Neural-network predictions (not calculations):

In₀.₀₆₂₅Al₀.₆₈₇₅Ga₀.₂₅As₀.₁₈₇₅Sb₀.₈₁₂₅/In₀.₄₃₇₅Ga₀.₅₆₂₅As₀.₂₅Sb₀.₇₅ heterostructure, (110) orientation, at the in-plane lattice constant of Cd₀.₀₆₂₅Mg₀.₉₃₇₅Se
functional: ML-HSE06 + SOC
remark: this method failed a lab check
conduction-band edge of In₀.₄₃₇₅Ga₀.₅₆₂₅As₀.₂₅Sb₀.₇₅ above that of In₀.₀₆₂₅Al₀.₆₈₇₅Ga₀.₂₅As₀.₁₈₇₅Sb₀.₈₁₂₅: -0.4 eV

GaP₀.₀₆₂₅As₀.₉₃₇₅/In₀.₂₅Al₀.₅Ga₀.₂₅P heterostructure, (110) orientation, at the in-plane lattice constant of InP
functional: ML-HSE06 + SOC
remark: this method failed a lab check
conduction-band edge of In₀.₂₅Al₀.₅Ga₀.₂₅P above that of GaAs₀.₉₃₇₅P₀.₀₆₂₅: 0.4 eV

Al₀.₄₃₇₅In₀.₅₆₂₅P/Al₀.₈₁₂₅In₀.₁₈₇₅As heterostructure, (001) orientation, at the in-plane lattice constant of In₀.₈₇₅Al₀.₁₂₅P
functional: ML-HSE06 + SOC
remark: this method failed a lab check
conduction-band edge of In₀.₁₈₇₅Al₀.₈₁₂₅As above that of In₀.₅₆₂₅Al₀.₄₃₇₅P: 0.1 eV

In0.3125Ga0.6875As0.375P0.625/Si0.1875Ge0.78125Sn0.03125 on InP(001)
functional: ML-HSE06 + SOC
remark: this method failed a lab check
conduction-band edge of Si₀.₁₈₇₅Ge₀.₇₈₁₂₅Sn₀.₀₃₁₂₅ above that of In₀.₃₁₂₅Ga₀.₆₈₇₅As₀.₃₇₅P₀.₆₂₅: -0.1 eV